Estimated by a model fitted to DFT

At the ML-estimated HSE06 level, W on the Hf sublattice in the first coordination shell of W on the Hf sublattice in monoclinic HfO2 (remark: shallow levels aren't counted) shows a position of the -1/-2 level above the VBM of 5.05 eV. At the ML-estimated HSE06 level, La on Al's site next to Li on Al's site in alpha-Al2O3 (space group R-3c) shows an energy released by the reaction La_Al(0) + Li_Al(-1) → La_Al–Li_Al(-1) of 0.94 eV. At the estimated HSE06 level, carbon at a zirconium site paired with tantalum replacing a hafnium atom in Hf0.5Zr0.5O2 in hafnia's polar orthorhombic form, with Hf and Zr in alternate (001) planes shows an energy gain upon C_Zr(-2) + Ta_Hf(0) → C_Zr–Ta_Hf(-2) of 0.79 eV. According to estimated HSE06, a nearest-neighbor pair of a C atom occupying a Zr site and C in place of one O atom in monoclinic ZrO2 (space group P21/c) (remark: shallow levels aren't counted) has a transition level above valence band (-2/-4) of 4.75 eV. At the ML-predicted HSE06 level, the 1NN complex of the Cu_C substitutional defect with Si at a site normally held by C in 4H-SiC (remark: shallow levels aren't counted) shows a transition level above valence band (0/-1) of 1.48 eV. According to estimated HSE06, interstitial Ni and the Sn-on-Ga substitution on neighbouring sites in wurtzite GaN (remark: shallow levels aren't counted) has a transition level above valence band (+3/+2) of 0.18 eV. At the ML-HSE06 level, F on O's site next to Ge on Zn's site in wurtzite ZnO shows a binding energy, neutral complex from neutral partners of 0.48 eV. According to ML-predicted HSE06, a Be atom occupying an Al site next to Ga on the N site in wurtzite AlN (remark: shallow levels aren't counted) has a thermodynamic 0/-1 level above the valence band of 3.16 eV. At the ML-predicted HSE06 level, a complex of Mo at a Ga site and an extra, interstitial O atom in β-Ga2O3 shows a binding energy (attraction positive) for Mo_Ga(0) + O_i(0) → Mo_Ga–O_i(0) of 1.49 eV.